# Learned estimates of DFT results for possibly hypothetical materials (not simulated directly)

Within ML-DFT-r2SCAN, the interchange of one In atom and one Ga atom in ordered In₀.₅Ga₀.₅As (Pmc2₁) (charge: 0) is found to have a defect formation energy E_form of a closely spaced antisite pair of -0.1 eV. Within ML-r2SCAN+rVV10, Pb and Se on each other's sites in PbSe (P63mc) (charge: 0) is found to have a defect formation energy E_form of a closely spaced antisite pair of 3.3 eV. The interchange of one V atom and one Ca atom in V₂Ca₂O₇ (C2/c) (charge: 0) was studied in ML-DFT-r2SCAN, where its defect formation energy E_form of a closely spaced antisite pair equals 4.1 eV. Within ML-DFT-r2SCAN, the interchange of one Sn atom and one Sc atom in Sn₂MgSc (P4/mmm) (charge: 0) is found to have a defect formation energy E_form of a closely spaced antisite pair of 1.6 eV. Within ML-DFT-r2SCAN, In and Zr on each other's sites in Zr2In (I4/mmm) (charge: 0) is found to have a defect formation energy E_form of a closely spaced antisite pair of 1.3 eV. Within ML-r2SCAN+rVV10, the interchange of one Se atom and one Hg atom in AlHgCsSe₃ (C2/c) (charge: 0) is found to have a defect formation energy E_form of a closely spaced antisite pair of 2.3 eV. The interchange of one Y atom and one Zr atom in ZnZr₂Y (P4mm) (charge: 0) was studied in ML-DFT-r2SCAN, where its defect formation energy E_form of a closely spaced antisite pair equals 0.3 eV. In and Hf on each other's sites in HfBa2In (Fm-3m) (charge: 0) was studied in ML-DFT-r2SCAN, where its defect formation energy E_form of a closely spaced antisite pair equals 0.5 eV. Within ML-DFT-r2SCAN, the interchange of one Te atom and one Ge atom in ordered GeTe₀.₇₅Se₀.₂₅ (P1̄) (charge: 0) is found to have a defect formation energy E_form of a closely spaced antisite pair of 1.5 eV. B and Nb on each other's sites in TaNbGaB (C2/m) (charge: 0) was studied in ML-DFT-r2SCAN, where its defect formation energy E_form of a closely spaced antisite pair equals 7.0 eV. Mg and Sr on each other's sites in SrMg (Pm-3m) (charge: 0) was studied in ML-DFT-r2SCAN, where its defect formation energy E_form of a closely spaced antisite pair equals 1.2 eV. Within ML-DFT-r2SCAN, the interchange of one Pt atom and one Mg atom in Pt₃Mg (R3̄m) (charge: 0) is found to have a defect formation energy E_form of a closely spaced antisite pair of 1.4 eV. The interchange of one Si atom and one Zn atom in Zn₄AuSr₂Si₃ (P4̄m2) (charge: 0) was studied in ML-DFT-r2SCAN, where its defect formation energy E_form of a closely spaced antisite pair equals -0.1 eV. The interchange of one Ga atom and one Zn atom in PtGaZnLa (Pnma) (charge: 0) was studied in ML-DFT-r2SCAN, where its defect formation energy E_form of a closely spaced antisite pair equals 0.1 eV. The interchange of one Ag atom and one Cu atom in CuAg₂PS₄ (I4̄) (charge: 0) was studied in ML-DFT-r2SCAN, where its defect formation energy E_form of a closely spaced antisite pair equals 0.2 eV. The interchange of one Ra atom and one Ge atom in Ra₆Si₂GeO₁₂ (P2) (charge: 0) was studied in ML-DFT-r2SCAN, where its defect formation energy E_form of a closely spaced antisite pair equals 5.1 eV.